Calculated results with some random noise added

monoclinic HfO2 (space group P21/c), Sn on Hf's site next to interstitial O by approximate HSE06 (remark: the host may rearrange around Sn_Hf–O_i(-4)) => -2/-4 level relative to the VBM 4.76 eV